Approximate values from a learned model for possibly hypothetical materials

At the ML-r²SCAN level, monoclinic Cu2Mg7Ga2 (space group C2/m) shows an imaginary part of the interband dielectric function at 0.75 eV of 90.
At the ML-r²SCAN level, monoclinic Sr2CuGaO3Te (space group P2_1) shows a hole DOS mass mdh of 2.91 m_e.